Within ML-HSE06 on a learned potential's paths, Vac_Sb migration in SbBO4 [I4_1/amd] (ion charge: 3, path: the easiest) is found to have a migration barrier of 2.9 eV.

Within ML-r²SCAN on a learned potential's paths, Vac_Mg migration in BeMgAsP [P4_32_12] (ion charge: 2, path: the easiest) is found to have a migration barrier of 0.7 eV.

Al_i diffusion in Ga2In9AlAs12 [P4/ncc] (ion charge: 3, path: the easiest) was studied in ML-r²SCAN on a learned potential's paths, where its migration barrier equals 1.1 eV.

Within ML-r²SCAN on a learned potential's paths, Ba_i diffusion in Ba2HgS3 [R-3m] (ion charge: 2, path: the easiest) is found to have a migration barrier of 0.6 eV.

Vac_Be migration in BeB2 [P4/nmm] (path: the easiest) was studied in ML-HSE06 on a learned potential's paths, where its migration barrier equals 0.9 eV.

Within ML-HSE06 on a learned potential's paths, Vac_Ca migration in triclinic CaGe2O5 (ion charge: 2, path: the easiest) is found to have a migration barrier of 3.2 eV.

Vac_N migration in Ti36N43 [R3] (path: the easiest) was studied in ML-r²SCAN on a learned potential's paths, where its migration barrier equals 2.7 eV.

Within ML-r²SCAN+rVV10 on a learned potential's paths, Bi migration by the interstitial mechanism in BaSiBi2 [P-1] (charge: 2, path: the easiest) is found to have a migration barrier of 0.3 eV.

Vac_O migration in HfSr2O4 [Pbam] (ion charge: -2, path: the easiest) was studied in ML-r²SCAN on a learned potential's paths, where its migration barrier equals 0.7 eV.

Hf migration by the vacancy mechanism in Hf5Sn7O24 [P1] (charge: 1, path: the easiest) was studied in ML-r²SCAN on a learned potential's paths, where its migration barrier equals 3.3 eV.

Nb migration by the vacancy mechanism in RhNbF8 [P-1] (charge: 2, path: the easiest) was studied in ML-HSE06 on a learned potential's paths, where its migration barrier equals 2.3 eV.

Within ML-HSE06 on a learned potential's paths, Zn migration by the vacancy mechanism in Zn3N2 [Ia-3] (charge: 2, path: the easiest) is found to have a migration barrier of 0.7 eV.

Within ML-r²SCAN+rVV10 on a learned potential's paths, Vac_Sc migration in Y3ScSe6 [P2_1] (ion charge: 3, path: the easiest) is found to have a migration barrier of 1.4 eV.

Vac_Cd migration in ordered CdTe0.75S0.25 [P-43m] (ion charge: 2, path: the easiest) was studied in ML-r²SCAN+rVV10 on a learned potential's paths, where its migration barrier equals 0.8 eV.

O_i diffusion in CoLaO3 [Pnma] (ion charge: -2, path: the easiest) was studied in ML-HSE06 on a learned potential's paths, where its migration barrier equals 0.7 eV.

O_i diffusion in NiBa5O2 [P2_1/m] (path: the easiest) was studied in ML-r²SCAN on a learned potential's paths, where its migration barrier equals 0.8 eV.